{"formula": "Mo2N(100) (anti-anatase structure) covered by Ga(010)", "xc": "ML-r2SCAN+rVV10", "remark": "this method failed a lab check", "work of separation [J/m²]": 2.5}
{"formula": "BeAl2O4(101) (olivine structure) covered by Tl(0001)", "xc": "ML-r2SCAN+rVV10", "remark": "this method failed a lab check", "work of separation [J/m²]": 0.6}
{"formula": "Ce(111) on Al-ended V2AlC(0001) (211 MAX structure)", "xc": "ML-r2SCAN+rVV10", "remark": "this method failed a lab check", "work of separation [J/m²]": 2.8}
{"formula": "NbSi2(11−21) (C40 structure) covered by Pt3Sn(111)", "xc": "ML-r2SCAN+rVV10", "remark": "this method failed a lab check", "work of separation [J/m²]": 3.5}
{"formula": "NiAl(110) on RhSi(110) (FeSi structure)", "xc": "ML-r2SCAN+rVV10", "remark": "this method failed a lab check", "work of separation [J/m²]": 2.8}
{"formula": "LiGaO2(100) (β-NaFeO2 structure) covered by CuAu(101)", "xc": "ML-r2SCAN+rVV10", "remark": "this method failed a lab check", "work of separation [J/m²]": 1.5}
{"formula": "TiC(001) (rock salt structure) covered by Pb(111)", "xc": "ML-r2SCAN+rVV10", "remark": "this method failed a lab check", "work of separation [J/m²]": 1.1}
{"formula": "VB(101) (CrB structure) covered by Re(0001)", "xc": "ML-r2SCAN+rVV10", "remark": "this method failed a lab check", "work of separation [J/m²]": 5.1}
{"formula": "SrO(110) (rock salt structure) covered by Fe(110)", "xc": "ML-r2SCAN+rVV10", "remark": "this method failed a lab check", "work of separation [J/m²]": 1.7}
{"formula": "Al-terminated AlB2(10−14) (aluminium diboride structure) covered by Co(0001)", "xc": "ML-r2SCAN+rVV10", "remark": "this method failed a lab check", "work of separation [J/m²]": 3.4}
{"formula": "Ti-terminated TiB2(0001) (aluminium diboride structure) covered by Li(110)", "xc": "ML-r2SCAN+rVV10", "remark": "this method failed a lab check", "work of separation [J/m²]": 2.2}
{"formula": "LiYF4(112) (scheelite structure) covered by Li(110)", "xc": "ML-r2SCAN+rVV10", "remark": "this method failed a lab check", "work of separation [J/m²]": 0.6}
{"formula": "Zr-terminated SrZrO3(101) (orthorhombic perovskite structure) covered by Os(0001)", "xc": "ML-r2SCAN+rVV10", "remark": "this method failed a lab check", "work of separation [J/m²]": 1.6}
{"formula": "Pd(111) on Ta-ended TaN(0001) (ε-TaN structure)", "xc": "ML-r2SCAN+rVV10", "remark": "this method failed a lab check", "work of separation [J/m²]": 5.8}
{"formula": "Al-terminated LiAlO2(101) (γ-LiAlO2 structure) covered by NiAl(110)", "xc": "ML-r2SCAN+rVV10", "remark": "this method failed a lab check", "work of separation [J/m²]": 1.5}
{"formula": "K(110) on HfN(110) (rock salt structure)", "xc": "ML-r2SCAN+rVV10", "remark": "this method failed a lab check", "work of separation [J/m²]": 1.2}
{"formula": "SrMoO4(112) (scheelite structure) covered by In(101)", "xc": "ML-r2SCAN+rVV10", "remark": "this method failed a lab check", "work of separation [J/m²]": 0.4}
{"formula": "Sr2TiO4(001) (K2NiF4 structure) covered by Re(0001)", "xc": "ML-r2SCAN+rVV10", "remark": "this method failed a lab check", "work of separation [J/m²]": 1.1}
{"formula": "Mo2C(111) (ζ-Fe2N structure) covered by TiN(001)", "xc": "ML-r2SCAN+rVV10", "remark": "this method failed a lab check", "work of separation [J/m²]": 2.7}
{"formula": "Pt(001) on HfN(001) (rock salt structure)", "xc": "ML-r2SCAN+rVV10", "remark": "this method failed a lab check", "work of separation [J/m²]": 4.6}
{"formula": "LiF(110) (rock salt structure) covered by Pb(001)", "xc": "ML-r2SCAN+rVV10", "remark": "this method failed a lab check", "work of separation [J/m²]": 0.3}
{"formula": "SrHfO3(001) (orthorhombic perovskite structure) covered by Au(001)", "xc": "ML-r2SCAN+rVV10", "remark": "this method failed a lab check", "work of separation [J/m²]": 1.0}
{"formula": "Ni2Si(101) (Co2Si structure) covered by RuAl(110)", "xc": "ML-r2SCAN+rVV10", "remark": "this method failed a lab check", "work of separation [J/m²]": 4.1}
{"formula": "RuB2(110) (ruthenium diboride structure) covered by Hf(0001)", "xc": "ML-r2SCAN+rVV10", "remark": "this method failed a lab check", "work of separation [J/m²]": 5.0}